AgNb3VS8 (R3m) by ML-r2SCAN -> reflectivity (550 nm) 33.3 %
BaSrPt2In2 (P-3m1) by ML-r2SCAN -> reflectivity (550 nm) 55.3 %
Cr4SiC2As (P-6m2) by ML-r2SCAN -> reflectivity (550 nm) 52.2 %
Ti2Rh3Ga (P-3m1) by ML-r2SCAN -> reflectivity (550 nm) 45.5 %